| formula | symmetry | case | theory | result |
|---|---|---|---|---|
| Ca3Si2As4 | C2/c | neutral vacancy on the Si sublattice, Si-rich | ML-DFT (r2SCAN) | formation energy E_f 2.4 eV |
| CsLaF4 | R-3m | - | ML-r2SCAN+rVV10 | heat of formation -3.9 eV atom⁻¹ |
| ZrTi4Zn | P4/mmm | (117) surface plane | ML-DFT (r2SCAN) | workfunction 4.0 eV |
| AgCuZnSiTe4 | I-4 | - | ML-r2SCAN+rVV10 | mean κ_lat at 300 K with no phonon–isotope scattering (r2SCAN phonon BTE) 3.0 W m⁻¹ K⁻¹ |